Surrogate-model predictions

formula	symmetry	system	functional	remark	result
ZnTe	-	Coᵢ diffusion, q = +2	surrogate HSE06	-	migration barrier 0.49 eV
diamond-cubic C	Fd3̄m, No. 227	vacancy-assisted diffusion of substitutional antimony on carbon sites, q = 0	surrogate r2SCAN	-	migration barrier 10.32 eV
rhombohedral LaAlO₃	R3̄c, No. 167	yttrium-calcium pair (Y_Al–Ca_La)	ML-estimated HSE06	-	binding energy (positive if they attract) (Ca_La(0) + Y_Al(+1) → Ca_La–Y_Al(+1)) 0.59 eV
tetragonal ZrO₂	P4₂/nmc, No. 137	vacancy-assisted diffusion of substitutional magnesium on zirconium sites, q = -6	ML-predicted r2SCAN	-	migration barrier 2.63 eV
fluorite-type CaF₂	Fm3̄m, No. 225	Geᵢ diffusion, q = +2	estimated HSE06	-	migration barrier 1.72 eV
InGaZnO₄	P2/m, No. 10	rhenium-germanium pair (Re_Zn–Ge_Zn), ordered alloy	ML-HSE06	shallow levels aren't counted	transition level below conduction band (+3/+2) 0.16 eV
zinc-blende SiGe	F-43m	Au on Ge's site next to Zr on Ge's site, an ordered alloy	ML-HSE06	shallow levels aren't counted	transition level above valence band (-1/-2) 1.01 eV
GaSb	-	vacancy-assisted diffusion of substitutional silicon on gallium sites, q = -2	ML-r2SCAN	-	migration barrier 1.86 eV
GaN	-	titanium-scandium pair (Ti_Ga–Sc_Ga)	ML-estimated HSE06	-	binding energy (positive if they attract) (Sc_Ga(0) + Ti_Ga(0) → Sc_Ga–Ti_Ga(0)) 0.13 eV
ZnS	F-43m	La migration by the vacancy mechanism, zinc-blende, on Zn's site, paired with a vacancy of Zn, charge -1	estimated r2SCAN	-	migration barrier 1.8 eV
h-BN	P63/mmc	N on B's site next to Se on N's site	estimated HSE06	shallow levels aren't counted	transition level above valence band (+1/0) 2.96 eV
β-Si₃N₄	P6₃/m, No. 176	Reᵢ diffusion, q = +1	ML-r2SCAN	-	migration barrier 0.84 eV
theta-Al₂O₃	-	phosphorus-phosphorus pair (P_Al–P_Al)	ML-predicted HSE06	shallow levels aren't counted	transition level below conduction band (+4/+2) 3.53 eV
Mo	-	vacancy-assisted diffusion of substitutional cadmium on molybdenum sites	estimated r2SCAN	-	migration barrier 1.58 eV
bixbyite In₂O₃	Ia3̄, No. 206	magnesium-boron pair (Mg_In–B_In)	ML-HSE06	shallow levels aren't counted	transition level above valence band (+1/0) 0.67 eV
alpha-quartz SiO₂	P3₂21, No. 154	sodium-fluorine pair (Naᵢ–F_O)	estimated HSE06	shallow levels aren't counted	transition level above valence band (0/-2) 7.59 eV
AlN	-	vacancy-assisted diffusion of substitutional arsenic on nitrogen sites, q = -1	ML-estimated r2SCAN	-	migration barrier 4.95 eV
rhombohedral LiTaO₃	R3c, No. 161	Mnᵢ diffusion, q = +3	ML-predicted HSE06	-	migration barrier 1.58 eV
cubic Sc2O3	Ia-3	F on O's site next to S on O's site	ML-estimated HSE06	-	binding energy (positive if they attract) (F_O(-1) + S_O(0) → F_O–S_O(-1)) 0.5 eV
m-HfO₂	-	oxygen-beryllium pair (Oᵢ–Be_Hf)	surrogate HSE06	-	binding energy (positive if they attract) (Fermi level at mid-gap) 0.16 eV
tungstenite (WS₂)	P6₃/mmc, No. 194	nickel-titanium pair (Niᵢ–Ti_W)	ML-HSE06	shallow levels aren't counted	transition level above valence band (0/-1) 0.34 eV
ZnSe	-	vacancy-assisted diffusion of substitutional nickel on zinc sites, q = -3	surrogate r2SCAN	-	migration barrier 1.3 eV
cubic Y₂O₃	-	tantalum-oxygen pair (Ta_Y–O_Y)	ML-estimated HSE06	-	binding energy (positive if they attract) (between neutral defects) 4.18 eV
β-Ga₂O₃	-	nickel-carbon pair (Ni_Ga–C_Ga)	estimated HSE06	-	binding energy (positive if they attract) (C_Ga(+1) + Ni_Ga(+1) → C_Ga–Ni_Ga(+2)) 0.31 eV